Estimated by a model fitted to DFT

1. yttrium oxyfluoride (0001) (rhombohedral oxyfluoride type)/lead(001) interface: surrogate r²SCAN+rVV10 (remark: this method failed a lab check: a work of adhesion's change between two substrates) interfacial work of separation 0.3 J/m^2
2. F-43m CdTe(111)A on P63mc PbI2(0001): surrogate r²SCAN+rVV10 interfacial work of separation 0.2 J/m^2
3. tetragonal tantalum phosphide (001) on monoclinic Sr₂Ru₃O₁₀(100): surrogate r²SCAN+rVV10 interfacial work of separation 4.2 J/m^2
4. defect chalcopyrite zinc indium selenide (100) on tetragonal silver aluminum sulfide (101): surrogate r²SCAN+rVV10 interfacial work of separation 0.7 J/m^2